Surrogate-model predictions

estimated r2SCAN+rVV10 run on orthorhombic yttrium fluoride (010) deposited on cubic lanthanum hafnate (110) finished: ideal work of separation (W_sep) = 0.8 J/m^2
estimated r2SCAN+rVV10 run on hexagonal LaGa2(10-11) deposited on cubic ruthenium monosilicide (110) (remark: this method failed a lab check: work of separation) finished: ideal work of separation (W_sep) = 2.7 J/m^2
estimated r2SCAN+rVV10 run on monoclinic Ta6S(001) deposited on anosovite-type tantalum(V) nitride (001) (remark: this method failed a lab check: work of separation) finished: ideal work of separation (W_sep) = 4.3 J/m^2
estimated r2SCAN+rVV10 run on CsCl-type YAg(100) deposited on cubic barium zirconate (100) (remark: this method failed a lab check: work of separation) finished: ideal work of separation (W_sep) = 1.8 J/m^2